According to ML-r2SCAN+rVV10 with HSE06 band edges, a fluorine atom occupying a sulfur lattice site (F_S) in monoclinic germanium disulfide (P21/c) (remark: further charges may be stable) has a (0/-) charge transition level above the VBM of 2.05 eV.

At the ML-r2SCAN with HSE06 band edges level, Rh on Mo's site in MgMoN2 (P63/mmc) (remark: further charges may be stable) shows a (0/-) charge transition level above the VBM of 0.28 eV.

According to ML-DFT-HSE06, Li on Hg's site in HgZn3Te4 (Pmn21) (remark: further charges may be stable) has a (0/-) charge transition level above the VBM of 0.04 eV.

According to ML-DFT-HSE06, a phosphorus atom occupying a selenium lattice site (P_Se) in tetragonal KNaMgSnSe4 (P422) (remark: further charges may be stable) has a (0/-) charge transition level above the VBM of 1.26 eV.

According to ML-r2SCAN+rVV10 with HSE06 band edges, S on Mo's site in W2MoS6 (P-6m2) (remark: further charges may be stable) has a (0/-) charge transition level above the VBM of 0.83 eV.

At the ML-r2SCAN with HSE06 band edges level, a nickel atom occupying an indium lattice site (Ni_In) in monoclinic BaIn2O4 (P21/m) (remark: further charges may be stable) shows a (0/-) charge transition level above the VBM of 2.14 eV.

According to ML-r2SCAN with HSE06 band edges, a carbon atom occupying a phosphorus lattice site (C_P) in monoclinic CaAsP (Cc) (remark: further charges may be stable) has a (0/-) charge transition level above the VBM of 0.39 eV.

According to ML-DFT-HSE06, a selenium antisite on the germanium site (Se_Ge) in triclinic Ge3As2Se3 (P-1) (remark: further charges may be stable) has a (0/-) charge transition level above the VBM of 0.92 eV.

At the ML-DD-RSH-CAM level, a zirconium atom occupying a mercury lattice site (Zr_Hg) in tetragonal Hg5In2S8 (I-4m2) (remark: further charges may be stable) shows a (0/-) charge transition level above the VBM of 1.88 eV.

At the ML-r2SCAN+rVV10 with HSE06 band edges level, an aluminum atom occupying a germanium lattice site (Al_Ge) in orthorhombic germanium monoxide (Pca21) (remark: further charges may be stable) shows a (0/-) charge transition level above the VBM of 1.37 eV.

At the ML-DFT-HSE06 level, a fluorine atom occupying a sulfur lattice site (F_S) in monoclinic silicon disulfide (P21/c) (remark: further charges may be stable) shows a (0/-) charge transition level above the VBM of 2.74 eV.

According to ML-r2SCAN with HSE06 band edges, a copper antisite on the palladium site (Cu_Pd) in orthorhombic BiCuPdO3 (P212121) (remark: further charges may be stable) has a (0/-) charge transition level above the VBM of 1.24 eV.

At the ML-DD-RSH-CAM level, a lithium antisite on the sulfur site (Li_S) in monoclinic Li2PtS3 (C2/m) (remark: further charges may be stable) shows a (0/-) charge transition level above the VBM of 1.59 eV.

According to ML-DFT-HSE06, a cobalt atom occupying a germanium lattice site (Co_Ge) in monoclinic TiGe3O8 (Pc) (remark: further charges may be stable) has a (0/-) charge transition level above the VBM of 1.10 eV.

According to ML-DFT-HSE06, In replacing Nd in NdSO₄Br (P6̄2c) (remark: further charges may be stable; 4f levels left out) has a (0/-) charge transition level above the VBM of 2.49 eV.

At the ML-DFT-HSE06 level, a nitrogen atom occupying a selenium lattice site (N_Se) in monoclinic Rb6In9Se5S11 (C2) (remark: further charges may be stable) shows a (0/-) charge transition level above the VBM of 1.23 eV.

At the ML-DD-RSH-CAM level, interstitial Al in Cs2LiAlH6 (R-3m) (remark: further charges may be stable) shows a (0/-) charge transition level above the VBM of 4.23 eV.

According to ML-DFT-HSE06, K on Ba's site in BaGa2Si2O8 (C2/c) (remark: further charges may be stable) has a (0/-) charge transition level above the VBM of 0.67 eV.

According to ML-r2SCAN with HSE06 band edges, an oxygen atom occupying a selenium lattice site (O_Se) in orthorhombic iron diselenide (Pnnm) (remark: further charges may be stable) has a (0/-) charge transition level above the VBM of 0.96 eV.

According to ML-DD-RSH-CAM, an ytterbium atom occupying a zirconium lattice site (Yb_Zr) in rhombohedral Sr6CaZr(BO3)6 (R-3) (remark: further charges may be stable) has a (0/-) charge transition level above the VBM of 2.96 eV.

According to ML-DFT-HSE06, a vacancy on the sulfur sublattice (V_S) in tetragonal Al2TeS4 (I4/m) (remark: further charges may be stable) has a (0/-) charge transition level above the VBM of 1.45 eV.

At the ML-DD-RSH-CAM level, a chromium atom occupying a zinc lattice site (Cr_Zn) in orthorhombic copper zinc germanium sulfide (Pmn21) (remark: further charges may be stable) shows a (0/-) charge transition level above the VBM of 1.94 eV.

At the ML-DFT-HSE06 level, a carbon atom occupying a phosphorus lattice site (C_P) in monoclinic AgGeSiP3 (Cm) (remark: further charges may be stable) shows a (0/-) charge transition level above the VBM of 0.03 eV.

At the ML-DFT-HSE06 level, N on S's site in K2ZnSb(SH)S3 (P-1) (remark: further charges may be stable) shows a (0/-) charge transition level above the VBM of 1.41 eV.